InGaO3(10-12)/TaSi2(10-10) interface
functional: ML-r²SCAN+rVV10
shortest nearest-neighbour distance across the interface: 1.72 Å